Machine-learning estimates (not calculations).

amorphous Ga43Ge18As5Se34 by ML-r²SCAN+rVV10 (remark: a learned potential made the glass) => Young's modulus (Y) 60 GPa
amorphous Sn44Ge13Se43 by ML-r²SCAN+rVV10 (remark: a learned potential made the glass) => Young's modulus (Y) 30.7 GPa
amorphous Al74N26 (density 2.589 g/cm³) by ML-r²SCAN+rVV10 (remark: a learned potential made the glass) => Young's modulus (Y) 163 GPa
amorphous B0.56Al0.44O0.475N0.683 by ML-r²SCAN+rVV10 (remark: a learned potential made the glass) => Young's modulus (Y) 147 GPa